Estimates from a network trained on simulations for real and hypothetical materials:

1. amorphous gallium-antimony-selenium-sulfur (10 at.% Ga, 6 at.% Sb, 72 at.% Se and 12 at.% S): an ML model of a learned potential density 4.19 g/cm³
2. amorphous Si21S62Se17: an ML model of a learned potential density 2.10 g/cm³
3. amorphous Sc40Mg27Y19Al14 oxynitride with 26% N: an ML model of a learned potential density 3.85 g/cm³
4. amorphous silicon-arsenic-tellurium-selenium (18 at.% Si, 37 at.% As, 14 at.% Te and 31 at.% Se): an ML model of a learned potential density 3.96 g/cm³
5. amorphous gallium-silicon-arsenic-tellurium-selenium (6 at.% Ga, 6 at.% Si, 32 at.% As, 6 at.% Te and 50 at.% Se): an ML model of a learned potential density 4.24 g/cm³
6. amorphous germanium-silicon-selenium (62 at.% Ge, 6 at.% Si and 32 at.% Se): an ML model of a learned potential density 4.60 g/cm³
7. a-Si₂₁.₂Al₁₄.₁Ta₁.₉O₅₂.₂N₁₀.₇: an ML model of a learned potential density 2.90 g/cm³
8. a-Si₂₅.₇Sr₁₇.₁O₃₄.₉N₂₂.₃: an ML model of a learned potential density 3.54 g/cm³
9. amorphous silicon-arsenic-tellurium-selenium (17 at.% Si, 49 at.% As, 7 at.% Te and 27 at.% Se): an ML model of a learned potential density 3.98 g/cm³
10. amorphous Al7Si3Te77Se13: an ML model of a learned potential density 5.30 g/cm³
11. amorphous bismuth-germanium-tellurium-selenium (11 at.% Bi, 34 at.% Ge, 40 at.% Te and 15 at.% Se): an ML model of a learned potential density 5.33 g/cm³
12. a-Si₂₆.₅₉Mg₁₄.₁₃Ti₀.₈₃O₃₇.₄₁N₂₁.₀₄: an ML model of a learned potential density 2.74 g/cm³
13. amorphous antimony-tellurium (63 at.% Sb and 37 at.% Te): an ML model of a learned potential density 6.09 g/cm³
14. amorphous silicon-carbon-selenium-sulfur (27 at.% Si, 7 at.% C, 51 at.% Se and 15 at.% S): an ML model of a learned potential density 2.82 g/cm³
15. a-Si₂₃.₅Al₁₄.₄O₄₉.₁N₁₃: an ML model of a learned potential density 2.62 g/cm³
16. amorphous aluminum-germanium-antimony-selenium-sulfur (5 at.% Al, 52 at.% Ge, 4 at.% Sb, 8 at.% Se and 31 at.% S): an ML model of a learned potential density 4.03 g/cm³